| formula | symmetry | case | theory | ΔEf [eV] |
|---|---|---|---|---|
| Sc₄Bi₂PSe | P2/m | neutral Bi vacancy (V_Bi), Bi-rich | ML-r2SCAN meta-GGA | 2.35 |
| Na₂GeO₃ | C2/m | neutral O vacancy (V_O), O-rich | ML-r2SCAN+rVV10 | 5.22 |